Compound, Space group, Method, θD [K]
Al₄GaSi₆, I4̄2m, ML-r²SCAN, 424
HoTiNbPbO₆, Cm, ML-r2SCAN+U, 381
Na₂Mg₃F₈, R3̄m, ML-r²SCAN, 474
ordered PdGa₀.₅Al₀.₅, P4/mmm, ML-r²SCAN, 318